Please note that all values here are machine-learned estimates of the indicated method's results, not actual calculations or measurements. Some random noise has been added.

The entry for a nearest-neighbor P(O)–Mo(i) pair in bixbyite indium(III) oxide records the surrogate HSE pairing energy (neutral pair from neutral constituents, positive if bound) as 2.4 eV.
Entry for the complex formed by Mo replacing Ge and Sr replacing Ge in quartz-type GeO2: surrogate HSE E_bind (energy released on pairing) for neutral pair from neutral constituents = 3.6 eV.
We consider the Sc-Zr pair (Sc(i)–Zr(i)) in ZnTe, for which the surrogate HSE binding energy (positive means attraction) for neutral defects is about 0.9 eV.
At the surrogate HSE level, the Eb for neutral defects (positive means attraction) for a pair made of a Ga vacancy and an interstitial Hf atom in GaSb-I is 2.41 eV.
